compound  theory  remark  electron barrier [eV]
c-BN(001)–PdGa interface  ML-r2SCAN with HSE06 band edges  this method failed a lab check  3.21
GaN(10-10)–VPt3 interface  ML-r2SCAN with HSE06 band edges  this method failed a lab check  0.89
AlGaN2(0001)–Sc interface  ML-r2SCAN with HSE06 band edges  this method failed a lab check  1.55
GaAs(001)–ZrOs2 interface  ML-r2SCAN with HSE06 band edges  this method failed a lab check  0.50
Ti3Pd5 on O-terminated diamond(001)  ML-r2SCAN with HSE06 band edges  this method failed a lab check  2.77
AlAs(001)–WRh3 interface  ML-r2SCAN with HSE06 band edges  this method failed a lab check  0.95
Ge(001)–NbZn3 interface  ML-r2SCAN with HSE06 band edges  this method failed a lab check  0.53
ZnO(10-10)–Sc3RuC4 interface  ML-r2SCAN with HSE06 band edges  this method failed a lab check  -0.25